These calculated values have been blurred a little, so none is exact.

This section concerns the vacancy-Mg pair ($\mathrm{V_{O}}$–$\mathrm{Mg_{Hf}}$) in baddeleyite-type hafnium oxide, whose transition level below conduction band (0/-1) in approximate HSE is 1.61 eV.
Property: top of the highest hop in which the guest moves; system: N migration by the vacancy mechanism in SiO2 (P3221, α-quartz, on O's site, paired with a vacancy of O, charge +1) (remark: r2SCAN's barrier changed by -0.33 eV from the smaller supercell to the larger, so it may not be converged in the cell's size; In r2SCAN a form with the empty site further from the guest, or the host further rearranged, lies up to 1.1 eV below the lowest compact form; The r2SCAN search in 72 sites also met a path whose top is at only about 3.4 eV); approximate HSE value: 3.74 eV.
Note on Ni migration by the vacancy mechanism in ZnO (P63mc, wurtzite, on Zn's site, paired with a vacancy of Zn, charge -2, unpaired electrons: 2): migration barrier (within the (0 0 1) plane) with approximate r²SCAN is about 0.87 eV.
Property: conduction offset (film less substrate); system: the strontium germanate (10$\bar{1}$)/magnesium hydride (110) heterojunction; approximate r²SCAN+rVV10 with HSE06 band edges value: -1.61 eV.
Modelling the W-Mg pair ($\mathrm{W_{Hf}}$–$\mathrm{Mg_{Hf}}$) in monoclinic hafnium oxide (P2$_1$/c, No. 14) (remark: the host may rearrange around Mg_Hf–W_Hf(+2)) with approximate PBE0, one finds that the transition level above valence band (+2/0) is about 1.03 eV.
Using approximate HSE, we find that the migration barrier (along [0 1 0]) for interstitial Na ($\mathrm{Na_{i}}$) diffusion in θ-alumina (q = +1) is 0.37 eV.
We consider the BaCu$_2$S$_2$(101)/lanthanum oxyselenide (0001) heterojunction, for which the approximate r²SCAN+rVV10 with HSE06 band edges conduction offset (film less substrate) is about 0.12 eV.
The entry for a VRh$_3$/aluminum nitride (10$\bar{1}$0) Schottky contact (remark: this method failed its lab check) records the approximate r²SCAN with HSE06 band edges electron barrier as about 2.38 eV.
Entry for interstitial Co ($\mathrm{Co_{i}}$) diffusion in θ-alumina (q = 0, unpaired electrons: 1): approximate HSE migration barrier (along [0 1 0]) = 0.28 eV.
Checked the approximate HSE binding energy (positive if they attract) (between neutral defects) for the F-Al pair ($\mathrm{F_{O}}$–$\mathrm{Al_{Zn}}$) in zinc oxide (ZnO) and got -1.2 eV.
If approximate HSE is used for the Sr-F pair ($\mathrm{Sr_{Zr}}$–$\mathrm{F_{O}}$) in monoclinic zirconia (P2$_1$/c, No. 14) (remark: the host may rearrange around F_O–Sr_Zr(+1)), the resulting transition level above valence band (+1/-1) is 1.23 eV.
The unrelaxed work of separation for the a-SiO$_2$/Sb$_3$Fe interface (remark: a learned potential made the glass), according to approximate r²SCAN, is about 0.06 J/m².
System: a zirconium silicon telluride contact to 1L platinum disulfide; functional: approximate r²SCAN+rVV10; unrelaxed work of separation: 0.12 J/m².
For the Zn-In pair ($\mathrm{Zn_{Si}}$–$\mathrm{In_{Si}}$) in silicon (Si), the approximate r²SCAN binding energy (positive if they attract) (In_Si(-1) + Zn_Si(0) → In_Si–Zn_Si(-1)) is 1.01 eV.
If approximate r²SCAN+rVV10 with HSE06 band edges is used for WSeTe on PtSe2 (remark: this method failed a lab check: barrier for holes), the resulting hole barrier from the lower sheet into the upper is about -1.15 eV.
